Surrogate-model predictions

| Compound | Symmetry | System | Functional | Remark | Result |
|---|---|---|---|---|---|
| HfZrO4 | Pc | first-neighbour pair formed by the H_i defect and the O-on-Zr substitution, an ordered alloy | ML-HSE06 | shallow levels aren't counted | transition level above valence band (-3/-4) 4.6 eV |
| β-Si3N4 | - | Zr on the Si sublattice and Sr substituting for Si side by side | estimated HSE06 | - | binding energy (positive if they attract) (Sr_Si(0) + Zr_Si(0) → Sr_Si–Zr_Si(0)) 0.65 eV |
| InGaZnO4 | P2/m | nearest-neighbor pair of a Co_i interstitial and Li in place of one Zn atom, an ordered alloy | surrogate HSE06 | shallow levels aren't counted | transition level for +1/0 relative to the VBM 2.55 eV |
| zinc-blende GaAs | F-43m | complex of substitutional B on the Ga sublattice and W at a Ga site | ML-HSE06 | shallow levels aren't counted | 0/-1 thermodynamic level (from VBM) 1.33 eV |